Nb6Mo5Fe in Immm was studied in ML-r²SCAN, where its plasma frequency ω_p equals 5.01 eV.

Within ML-r²SCAN, a (110) slab of LiAsN2 in I-42d (from the bulk band edges) is found to have an ionization potential of 6.54 eV.

Pt6CuSe in P4/mmm was studied in ML-r²SCAN, where its plasma frequency ω_p equals 3.75 eV.

Within ML-r²SCAN+rVV10, amorphous 43.9In2O3·48.5ZnO·7.6Ga2O3 (remark: a learned potential made the glass) is found to have a formation energy of -1.73 eV/atom.

A (210) slab of NbRhB in Pnma was studied in ML-RPBE, where its RPBE ΔE_ads(*S) equals -2.18 eV.

Within ML-r²SCAN, RbZrTa4HfSi10Sb2 in Imm2 is found to have a formation energy of -0.44 eV/atom.

Bi2GaO6 in Pnnm was studied in ML-r²SCAN+U (remark: without LO-TO splitting), where its top zone-centre optical mode equals 624 1/cm.

Within ML-r²SCAN, a (10-11) slab of Zr7Ta5P18 in P3 is found to have a surface energy γ of 1.32 J/m².